Q: What does ML-HSE06 on a learned potential's paths give for interstitial Se (Se_{i}) diffusion in ordered MgSe0.2S0.8 (space group R-3m) (ion charge: 2, path: the easiest)?
A: The migration barrier is 0.36 eV.

Q: What does ML-r2SCAN+rVV10 on a learned potential's paths give for Sn vacancy hopping in SnSb4Te7 (space group P-3m1) (ion charge: 2, path: the easiest)?
A: The migration barrier is 1.72 eV.

Q: What does ML-r2SCAN on a learned potential's paths give for O migration by the vacancy mechanism in Ra3SrTi4O12 (space group I4mm) (charge: -2, path: the easiest)?
A: The migration barrier is 0.57 eV.

Q: What does ML-r2SCAN on a learned potential's paths give for Y vacancy hopping in yttrium (space group I41/a) (path: the easiest)?
A: The migration barrier is 0.50 eV.

Task: estimate the ML-HSE06 on a learned potential's paths result for Cr vacancy hopping in scandium chromate (space group Pbcn) (ion charge: 2, path: the easiest).
Answer: migration barrier 1.89 eV

Task: estimate the ML-HSE06 on a learned potential's paths result for Y vacancy hopping in yttrium tantalate (space group I41/amd) (ion charge: 3, path: the easiest).
Answer: migration barrier 2.35 eV

Task: estimate the ML-r2SCAN on a learned potential's paths result for interstitial Si (Si_{i}) diffusion in Ti4PSi7 (space group Fm-3m) (path: the easiest).
Answer: migration barrier 0.57 eV

Q: What does ML-r2SCAN on a learned potential's paths give for Fe vacancy hopping in Fe3Ir (space group Pmn21) (path: the easiest)?
A: The migration barrier is 0.84 eV.